Q: What does ML-r²SCAN give for RuFeTe₄ in P2/m, no. 10 (temp. 300 K)?
A: The κ_lat without phonon-isotope scattering is 21.1 W/mK.

Q: What does ML-HSE06 + SOC give for In0.0625Al0.9375As0.5625P0.4375/GaAs0.5P0.5 on GaAs(001) (remark: this method failed a lab check)?
A: The CBO (GaAs₀.₅P₀.₅ relative to In₀.₀₆₂₅Al₀.₉₃₇₅As₀.₅₆₂₅P₀.₄₃₇₅) is 0.31 eV.